Machine-learning estimates for possibly hypothetical materials (not first-principles results):

The (01-12) surface of Sr3Nb2O8 (R-3m) was studied in an ML model of the study of adsorption in HSE06+D4 (starting from r2SCAN's structures), where its HSE06-D4 adsorption energy of OH equals 1.5 eV.
the hexagonal AlZr3N2(10-10) surface (P6_3/mmc) was studied in ML-RPBE, where its RPBE adsorption energy of OH equals -1.7 eV.
Within ML-RPBE, the cubic calcium magnesium silicide(311) surface (F-43m) is found to have a ΔE_H (RPBE) of -0.2 eV.
Within ML-RPBE, the orthorhombic Y6Ni2Rh(011) surface (Immm) is found to have a ΔE_O (RPBE) of -3.2 eV.
the rhombohedral Hf4Th4Sc6Ta2N7(0001) surface (R3m) was studied in ML-RPBE, where its ΔE_O (RPBE) equals -3.2 eV.
the tetragonal Mg5O4S(100) surface (I-4m2) was studied in an ML model of the study of adsorption in HSE06+D4 (starting from r2SCAN's structures), where its energy of adsorption of hydrogen from D4-corrected HSE06 equals 1.0 eV.
Within ML-RPBE, the tetragonal Zr3SiC2(100) surface (P4/mmm) is found to have a ΔE_H (RPBE) of -0.7 eV.
the rhombohedral V2Be3Ge(0001) surface (R-3m) was studied in ML-r²SCAN, where its N adsorption energy (r2SCAN) equals -2.5 eV.
The (101) surface of Cu5GeP (P4/mmm) was studied in ML-RPBE, where its RPBE adsorption energy of CO equals -0.6 eV.
Within ML-RPBE, the hexagonal Sr3ScN3(0001) surface (P6_3/m) is found to have a ΔE_H (RPBE) of -0.7 eV.
Within an ML model of the study of adsorption in HSE06 (starting from r2SCAN's structures), the tetragonal TiSc2(116) surface (I4_1/amd) is found to have a HSE06 adsorption energy of N of -3.8 eV.
The (110) surface of Lu3HfN4 (Pm-3m) was studied in an ML model of the study of adsorption in HSE06+D4 (starting from r2SCAN's structures), where its HSE06-D4 adsorption energy of CO equals -1.6 eV.
the tetragonal Fe4Zn5(001) surface (I4/mmm) was studied in ML-r²SCAN, where its N adsorption energy (r2SCAN) equals 0.2 eV.
Within ML-RPBE, the (102) surface of permingeatite (Cu3SbSe4) is found to have a ΔE_H (RPBE) of -0.2 eV.
Within an ML model of the study of adsorption in HSE06 (starting from r2SCAN's structures), the rhombohedral Zr2NbAl3(0001) surface (R-3m) is found to have a HCOO adsorption energy (HSE06) of -3.1 eV.
the rhombohedral TbNpC2(10-14) surface (R-3m) was studied in an ML model of the study of adsorption in HSE06+D4 (starting from r2SCAN+rVV10's structures), where its energy of adsorption of oxygen from D4-corrected HSE06 equals -1.3 eV.